# Neural-network predictions for known or invented materials

Calculations on Hf4Ta2Ti3Rh15 (F-43m) with ML-r2SCAN yield a plasma frequency of 2.6 eV.

Calculations on the P4/nmm SrTiN$_{2}$(001)/Fm-3m Ag(100) interface with ML-r²SCAN+rVV10 (remark: this method failed a lab check) yield a work of separation of 1.0 J/m².